Machine-learning estimates for known or invented materials (not simulated directly):

ML-DFT-r2SCAN gives CaFe2PN (Cmcm) a plasma frequency of 0.9 eV. ML-DFT-r2SCAN predicts that NaLi3F4 (No. 221) has an electronic permittivity of 2.0. ML-r²SCAN+rVV10 with HSE06 band edges gives the Bi(0001)/single-layer ZrS3 junction (remark: this method failed a lab check) an electron barrier of 0.1 eV. ML-r²SCAN with HSE06 band edges gives the GaAs(110)/AgZn interface (remark: this method failed a lab check) an electron barrier of 0.8 eV. ML-DFT-r2SCAN predicts that Pr3ScO6 (130) (No. 36) (from the bulk band edges) (remark: 4f levels left out) has an ionization energy of 5.0 eV. ML-r²SCAN+rVV10 gives Na2LaScTe4 (No. 4) a predicted band gap of 1.3 eV. ML-r²SCAN+rVV10 gives B2 TbMg(110)/cubic ZrRu(110) (remark: this method failed a lab check) a work of separation of 3.1 J/m². ML-r²SCAN with HSE06 band edges gives Sn on Bi's site in BaBiSbO6 (P-31c) (remark: further charges may be stable) a transition level above valence band (0/-1) of 1.7 eV. ML-DFT-r2SCAN gives TiPd14Tl (No. 123) a plasma frequency of 3.8 eV. an ML model of a learned potential predicts that amorphous Ce76Si24 oxide has a density of 4.1 g/cm³. ML-r²SCAN+rVV10 predicts that the (10-14) surface of Sc2TaC2 (P-3m1) has a surface energy of 1.8 J/m². ML-r²SCAN+rVV10 with HSE06 band edges predicts that P63/mmc WS2(0001) on Fm-3m BaS(100) has a valence offset (film less substrate) of -0.1 eV. ML-DD-RSH-CAM predicts that an O vacancy defect in YMgAsO (No. 166) (remark: further charges may be stable) has a transition level above valence band (+1/0) of 1.2 eV. ML-r²SCAN+rVV10 gives Na(110) on VB(101) (CrB structure) (remark: this method failed a lab check) a work of separation of 1.3 J/m². ML-r²SCAN on a learned potential's paths predicts that Sc migration by the interstitial mechanism in Sc3SiO (Pm-3m) (path: the easiest) has a migration barrier of 0.4 eV. ML-r²SCAN+rVV10 with HSE06 band edges gives monolayer MoS2 on Pt3Sn(111) (remark: this method failed a lab check) an electron barrier of 0.7 eV. ML-DFT-r2SCAN predicts that AlCrC (No. 189) has a predicted band gap of 0.0 eV. ML-DFT-r2SCAN predicts that NaNi4Sb12 (100) (No. 204) has a surface energy of 0.5 J/m². ML-r²SCAN+rVV10 gives K3CeBi3S8 (No. 166) a hole mass of 1.5 m_e. ML-DFT-HSE06 gives K2O2 (P63/mmc) a static dielectric constant of 6.2. ML-r²SCAN with HSE06's shift gives glassy Ga54As46 (remark: a learned potential made the glass; this method failed a lab check) a predicted Tauc gap of 1.0 eV. ML-r²SCAN with HSE06's shift gives glassy Ta25As9Te51Se15 (remark: a learned potential made the glass; this method failed a lab check) a predicted Tauc gap of 1.2 eV. ML-r²SCAN with HSE06's shift gives glassy As34Se49S17 (remark: a learned potential made the glass; this method failed a lab check) a predicted Tauc gap of 1.7 eV. ML-DFT-HSE06 gives Hf4V2O13 (No. 15) an electronic permittivity of 4.6. ML-DFT-r2SCAN predicts that Mg6HfO8 (No. 225) has a mean linear thermal expansion at 300 K of 12 ppm/K. ML-DFT-r2SCAN gives the (0001) surface of Y5Sc5Si6N2 (P63/mcm) a work function of 2.8 eV. ML-HSE06 with spin–orbit coupling predicts that the AlAs1−xPx (x = 0.25)/AlxGa1−xAs (x = 0.1875) heterojunction, pseudomorphic on GaP(001) (remark: this method failed a lab check) has an electron barrier from the first layer into the second of 0.5 eV. ML-RPBE gives AlV5Ni6Mo4Pd8 (101) (No. 123) an adsorption energy of S by RPBE of -2.5 eV. ML-r²SCAN+U gives KMnVO4 (121) (No. 62) a surface energy of 0.6 J/m². ML-DFT-r2SCAN predicts that CoPt8Cu2 (No. 12) has a predicted band gap of 0.0 eV. ML-DFT-r2SCAN predicts that UIn2O4 (No. 74) (remark: without LO-TO splitting) has a highest zone-center phonon of 624 cm⁻¹. ML-DFT-HSE06 predicts that AlInTe2S (No. 71) has a predicted band gap of 1.3 eV.